# Properties predicted by machine learning for materials that may not exist (not simulated directly)

- Ti₂Y₇La₅Ba₂Si₆O₃₆ (P1̄): ML-r²SCAN hole mass 9.1 m_0